Surrogate-model predictions

Calculations on P63/mcm Hf5Al3N(10-10)/Pm-3m SrTl(110) with estimated r2SCAN+rVV10 yield an interface separation energy of 1.96 J/m^2.